Within ML-r²SCAN, the (001) surface plane of Mn2O(FeO4) (space group C2/c) is found to have a valence band maximum below the vacuum level of 5.6 eV.
Within ML-r²SCAN, the (001) surface plane of Al2Hf2Se7 (space group P-1) is found to have a valence band maximum below the vacuum level of 6.1 eV.
Within ML-r2SCAN+rVV10, the (011) surface of Sc2TeSe2 (space group Fddd) is found to have a valence band maximum below the vacuum level of 5.5 eV.
The (11-20) surface plane of CsNaGa6Sn2P8 (space group P3m1) was studied in ML-r2SCAN+rVV10, where its valence band maximum below the vacuum level equals 4.4 eV.
Within ML-r2SCAN+rVV10, the (100) surface of KLaV2O7 (space group P4/mmm) is found to have a valence band maximum below the vacuum level of 6.4 eV.
Within ML-r2SCAN+rVV10, the (110) surface of Ba2Ca2Sb2Se (space group I4/mmm) is found to have a valence band maximum below the vacuum level of 3.0 eV.
Within ML-r2SCAN+rVV10, the (100) surface of Rb2PdSi5S12 (space group P4/nbm) is found to have a valence band maximum below the vacuum level of 5.2 eV.
Within ML-r2SCAN+rVV10, the (10-1) surface plane of ordered Sn0.125Ge0.875P2 (space group P2/m) is found to have a valence band maximum below the vacuum level of 5.4 eV.
Within ML-r2SCAN+rVV10, the (100) surface of Se8Te (space group C2) is found to have a valence band maximum below the vacuum level of 5.3 eV.
Within ML-r²SCAN, the (01-11) surface plane of BaMg2As2 (space group P-3m1) is found to have a valence band maximum below the vacuum level of 3.8 eV.
Within ML-r²SCAN, the (10-1) surface plane of Gd2SiO5 (gadolinium oxyorthosilicate) (space group C2/c) is found to have a valence band maximum below the vacuum level of 6.7 eV.
Within ML-r2SCAN+U, the (112) surface plane of SrZnO2 (strontium zinc oxide) (space group P-4m2) is found to have a valence band maximum below the vacuum level of 4.2 eV.